Estimates, from a fitted model

For each compound: ML-estimated CTE [10⁻⁶/K]; ML-estimated mean atomic volume [Å³]; ML-estimated polycrystalline bulk modulus [GPa]; ML-estimated Debye temperature [K]; ML-estimated formation enthalpy [eV/atom]
PdH5Na2.4C3.6S, 29, 12.7, 18.3, 270, -0.24
Bi1.8584La0.1186Fe0.028Si0.995O5, 9, 14.1, 80, 322, -2.1
AsCaCl6I, 28, 30, 13.3, 161, -1.2
Al6Sb (#166), 15, 20, 68, 352, 0.00
Zr1.2P0.8SCr, 10, 16.3, 125, 424, -1.3
Gd2NiO6Pd, 10, 11.6, 174, 396, -2.4
LuNaO8Te2, 11, 12.3, 114, 370, -1.9
N2O8Sr3 (#14), 24, 13.5, 55, 352, -1.9
Co0.45Zn0.55O, 12, 10.4, 168, 461, -1.6
Ba3Ge3Mo2Se12 (#230), 13, 28, 32.3, 188, -1.0
H1.9Lu0.03Y0.97, 14, 11.9, 83, 479, -0.78
MgZrNi (F-43m), 13, 18.0, 94, 312, -0.31
Ta3N, 6.6, 14.4, 264, 327, -0.74
CTeZr2, 9, 17.9, 143, 406, -1.1
In2SiO5, 7.3, 12.3, 131, 464, -2.4
B3O15Sb2SrTb3, 7.6, 11.8, 148, 494, -2.9
Tl0.9Bi0.1, 29, 29, 33.9, 80.9, -0.02
Al2Ge2O8Zn, 2.7, 13.2, 107, 473, -2.5
Ti0.64Nb0.36, 9, 17.6, 122, 231, -0.03
Cr4Mn3NiO11, 6.7, 10.3, 195, 538, -2.2
Ba4CN4, 16, 22, 43.4, 193, -0.8
RbReSe0.1S0.9O3, 25, 21, 21.7, 190, -1.6
O6Sc3Y, 9, 12.2, 177, 627, -3.9
Ta0.08Nb1.92F0.94, 9, 15.3, 173, 343, -1.2